Machine-learning estimates for possibly hypothetical materials (not first-principles results):

At the ML-HSE06 level, Se on Cs's site in Cs2Ba2USe6 in I-4 (remark: further charges may be stable) shows an ε(-/0) − Ev of 0.94 eV.

According to ML-r2SCAN, the PtSn/CdTe (110) metal-semiconductor junction has an areal energy density of the interface of 0.78 J/m2.

According to ML-r2SCAN on a learned potential's paths, vacancy-mediated Nb self-diffusion in Nb5CIn3 in P6_3/mcm, #193 (path: the easiest) has a migration barrier of 2.30 eV.

At the ML-HSE06 level, interstitial H in ZrTe2O8 in C2/m (remark: further charges may be stable) shows an ε(0/+) − Ev of 3.03 eV.

According to ML-r2SCAN, GaAl(VO4)2 in P321, #150 has a r2SCAN electronic dielectric constant of 3.64.

According to ML-vdW-DF-cx, NaZn3GaSe5 in P213 has an estimated band-gap energy of 1.18 eV.

At the ML-r2SCAN+rVV10 level, Ge and La on each other's sites in La6Ge2NS3 in C2/m (charge: 0) shows a formation energy of a close antisite pair of 7.14 eV.

According to ML-r2SCAN, cadmium gallium oxide (Cd5Ga2O8) in I-4m2, #119 has a K0 of 115 GPa.